Estimates for ideal, clean interfaces

Formula	Method	Work of separation [J/m²]
Pmn21 Cu2CdSiSe4(110) on P63/mmc MnTe(10-10)	surrogate r2SCAN+rVV10	0.3